Calculated results with some random noise added

Formula & Space group & System & Method & Remark & Result \\
\hline
argutite (GeO₂) & - & vacancy-silicon pair (V_{Ge}–Si_{Ge}) & approximate HSE06 & Si_Ge–v_Ge(+2) can rearrange into a lower defect; the host may rearrange around Si_Ge–v_Ge(0); Si_Ge–v_Ge can rearrange into a lower defect & transition level above valence band (+2/0) 0.4 eV \\
β-Si₃N₄ & - & hydrogen-magnesium pair (Hᵢ–Mg_{Si}) & approximate HSE06 & - & transition level above valence band (-1/-3) 4.55 eV \\
baddeleyite-type HfO₂ & - & lithium-barium pair (Liᵢ–Ba_{Hf}) & approximate HSE06 & the host may rearrange around Ba_Hf–Li_i(+1) & transition level above valence band (+1/-1) 2.12 eV \\
alpha-quartz SiO₂ & - & hafnium-carbon pair (Hf_{Si}–C_{O}) & approximate HSE06 & C_O–Hf_Si(-1) has rearranged away from the named sites & transition level above valence band (0/-1) 3.74 eV \\
zinc-blende GaAs & F-43m & Ga on As's site next to In on Ga's site & approximate HSE06 & - & transition level above valence band (0/-1) 0.84 eV \\
wurtzite GaN & P63mc & Ca on Ga's site next to Mn on Ga's site & approximate HSE06 & - & transition level above valence band (0/-1) 1.14 eV \\
Hf1 O4 Si1 & No. 141 & phosphorus-on-silicon substitution (P_{Si}) & approximate HSE06 & some electrons of P_Si(-3) may be the host's own; some electrons of P_Si(-5) may be the host's own; P_Si(-5) may not be converged & transition level above valence band (-3/-5) 6.58 eV \\
wurtzite AlN & P63mc & Hf on Al's site next to Mg on Al's site & approximate HSE06 & - & transition level above valence band (+1/0) 0.25 eV \\
bixbyite In2O3 & Ia-3 & Sn on In's site next to interstitial O & approximate HSE06 & - & transition level above valence band (+1/-1) 1.78 eV \\
monoclinic ZrO₂ & - & lanthanum-germanium pair (La_{Zr}–Ge_{Zr}) & approximate HSE06 & - & transition level above valence band (-1/-3) 4.23 eV \\
B1 MgO & - & vacancy-boron pair (V_{O}–B_{Mg}) & approximate HSE06 & B_Mg–v_O can rearrange into a lower defect & transition level above valence band (+3/+2) 2.61 eV \\
diamond cubic Si & - & sulfur-nitrogen pair (S_{Si}–N_{Si}) & approximate HSE06 & - & transition level above valence band (+1/0) 1.29 eV \\
alpha-Al₂O₃ & No. 167 & hydrogen-chlorine pair (Hᵢ–Cl_{O}) & approximate HSE06 & a lower state of Cl_O–H_i(+3) may be missing & transition level above valence band (+3/+2) 0.1 eV \\
4H-SiC & No. 186 & boron-boron pair (B_{C}–B_{C}) & approximate HSE06 & - & transition level above valence band (0/-1) 0.69 eV \\